Approximate values from a learned model for known or invented materials.

With ML-DD-RSH-CAM, we obtain for Nb on the Sn site in TiSn2O4 (P42/mbc) (remark: further charges may be stable) a (0/-) thermodynamic transition level above the valence band edge of 2.1 eV.
Calculations on PtSe2(0001) deposited on YAlO3(110), coincidence cell 3 with ML-r²SCAN+rVV10 with HSE06 band edges (remark: this method failed a lab check) yield a Schottky barrier Φn of 4.5 eV.
With ML-r²SCAN+rVV10, we obtain for RbIr4Al3In (P4/nmm) an E_form of -0.7 eV per atom.
Calculations on C2 Ni5Ge3(100) on Fm-3m Pd(111) with ML-r²SCAN+rVV10 (remark: this method failed a lab check) yield a work of separation (WoS) of 3.7 J/m².
Calculations on a WMg/a-Al2O3 stack with ML-r2SCAN (remark: a learned potential made the glass) yield a work per unit area to separate the interface without relaxation of 1.7 J/m².
With ML-r2SCAN, we obtain for a crystalline NbTiN2/a-Al2O3 stack, with 4.5 O/nm² at the interface (remark: a learned potential made the glass; this method failed a lab check) a metal gate effective work function of 5.3 eV.
With ML-r²SCAN+rVV10, we obtain for a MgAl2Se4(11-20) slab (R-3m) an ionization energy of 5.6 eV.
Calculations on CaO2(001) grown on SrZnO2(100), coincidence cell 2 with ML-r²SCAN+rVV10 with HSE06 band edges yield a band offset VBM(CaO2) − VBM(SrZnO2) of -1.2 eV.
Calculations on a LaNb2As(211) slab (P42/mmc) with ML-PBEsol yield a work function φ of 3.2 eV.
Calculations on a BaCuGeN(101) slab (P4/nmm) with ML-r2SCAN yield a surface energy σ of 0.6 J/m².
With ML-r²SCAN+rVV10, we obtain for MgB4(101) on a CuAlS2(110) substrate (remark: this method failed a lab check) a work of separation (WoS) of 1.4 J/m².
Calculations on RbBe(BF4)F2 (Pm) with ML-r2SCAN yield a high-frequency dielectric constant ε∞ (r2SCAN) of 1.9.
Calculations on amorphous Ti70Nb16Pb14 oxide with ML-r²SCAN+rVV10 (remark: a learned potential made the glass) yield a formation energy relative to the pure elements of -3.0 eV per atom.
With ML-r²SCAN+rVV10 with HSE06 band edges, we obtain for the ML ZrSe2/PtTe interface (remark: this method failed a lab check) a Schottky barrier Φn of 0.2 eV.
With ML-HSE06, we obtain for melt-quenched amorphous Ge10Se90 (remark: a learned potential made the glass) a predicted band gap excluding tail states of 2.3 eV.
With ML-r²SCAN+rVV10, we obtain for Ga3AsP2 (Fmmm) a κL (avg., isotopically pure, 300 K, r2SCAN-BTE) of 30 W/m·K.
With ML-DD-RSH-CAM, we obtain for a H interstitial in LaAl3Te6 (P-1) (remark: further charges may be stable) a (+/0) thermodynamic transition level above the valence band edge of 0.9 eV.
Calculations on a Ba3Ru/a-Al2O3 stack with ML-r2SCAN (remark: a learned potential made the glass) yield a work per unit area to separate the interface without relaxation of 2.2 J/m².
Calculations on Sm3YPt4O14 (R-3m) with ML-HSE06 yield an ion-clamped dielectric constant of 5.6.
Calculations on a Te monovacancy in Ag2GeTe3 (Cc) with ML-HSE06 (remark: further charges may be stable) yield a (0/-) thermodynamic transition level above the valence band edge of 0.4 eV.
Calculations on Li4CoFeS4 (I-4) with ML-r2SCAN yield a shear modulus of 23 GPa.
Calculations on a stack of two PtTe monolayers with ML-r²SCAN+rVV10 (remark: this method failed a lab check) yield a reversible work of separation per unit interface area of 0.71 J/m².
With ML-HSE06, we obtain for KBiSb2I7Cl3 (P-1) a predicted Eg of 2.6 eV.
Calculations on GdCuO2 (P63/mmc) with ML-r2SCAN yield an E_form of -2.5 eV per atom.